{"formula": "ZrRu/diamond(001)", "xc": "ML-r²SCAN", "interfacial energy [J/m2]": 3.46}
{"formula": "Y₂In/InGaAs₂(110)", "xc": "ML-r²SCAN", "interfacial energy [J/m2]": -1.65}
{"formula": "Nb4N5 on GaN(0001)", "xc": "ML-r²SCAN", "interfacial energy [J/m2]": 1.06}
{"formula": "Pd2As on SiGe(110)", "xc": "ML-r²SCAN", "interfacial energy [J/m2]": 0.00}
{"formula": "Mg₃La/AlGaAs₂(001)", "xc": "ML-r²SCAN", "interfacial energy [J/m2]": -0.93}
{"formula": "TiRu/Ga₂AsP(110)", "xc": "ML-r²SCAN", "interfacial energy [J/m2]": 1.04}
{"formula": "TaV₂/ZnO(0001)", "xc": "ML-r²SCAN", "interfacial energy [J/m2]": -2.15}
{"formula": "Hf/c-BN(110)", "xc": "ML-r²SCAN", "interfacial energy [J/m2]": 1.33}
{"formula": "Ti₃AlC₂/ZnSe(110)", "xc": "ML-r²SCAN", "interfacial energy [J/m2]": -1.18}
{"formula": "Ni₂In₃/c-BN(110)", "xc": "ML-r²SCAN", "interfacial energy [J/m2]": 3.82}
{"formula": "ScRh/diamond(110)", "xc": "ML-r²SCAN", "interfacial energy [J/m2]": 3.68}
{"formula": "NbRh/N-terminated diamond(110)", "xc": "ML-r²SCAN", "interfacial energy [J/m2]": 4.88}